Estimated by a model fitted to DFT

alpha-quartz SiO2 [P3221], Sn on Si's site next to interstitial N by ML-estimated HSE06 hybrid DFT (remark: shallow levels aren't counted) => ε(+1/0) − Ev 2.58 eV
hexagonal gallium mononitride, La_Ga-Cl_i complex by ML-predicted HSE06 hybrid DFT (remark: shallow levels aren't counted) => ε(0/−1) − Ev 2.5 eV
4H-carborundum [P63mc, #186], Ga_C-O_C complex by ML-estimated HSE06 hybrid DFT (remark: shallow levels aren't counted) => ε(0/−1) − Ev 2.49 eV
monoclinic HfO2 [P21/c], In on Hf's site next to P on O's site by estimated HSE06 hybrid DFT (remark: shallow levels aren't counted) => ε(+6/+4) − Ev 1.26 eV